Approximate values from a learned model (not calculations).

* monolayer MoSSe (S side down) on Rh(100): ML-r2SCAN+rVV10 rigid work of separation 1.87 J/m^2
* monolayer PdSe2 contacted by HfN(100): ML-r2SCAN+rVV10 rigid work of separation 3.71 J/m^2
* monolayer SnSe contacted by TiS2: ML-r2SCAN+rVV10 rigid work of separation 0.41 J/m^2
* monolayer WSSe (S side down) contacted by Au(111): ML-r2SCAN+rVV10 rigid work of separation 0.59 J/m^2
* monolayer ZrSe2 contacted by TiN(100): ML-r2SCAN+rVV10 rigid work of separation 1.00 J/m^2
* monolayer ZrS3 on TiN(110): ML-r2SCAN+rVV10 rigid work of separation 2.94 J/m^2
* monolayer GaS contacted by Ta(110): ML-r2SCAN+rVV10 rigid work of separation 4.96 J/m^2
* monolayer SnS contacted by Cu(111): ML-r2SCAN+rVV10 rigid work of separation 1.05 J/m^2
* monolayer SnS2 contacted by VS2: ML-r2SCAN+rVV10 rigid work of separation 0.24 J/m^2
* monolayer PtTe2 contacted by graphite: ML-r2SCAN+rVV10 rigid work of separation 0.28 J/m^2
* monolayer GeS contacted by Zn(10-10): ML-r2SCAN+rVV10 rigid work of separation 0.52 J/m^2
* monolayer SnS on Re(10-10): ML-r2SCAN+rVV10 rigid work of separation 3.11 J/m^2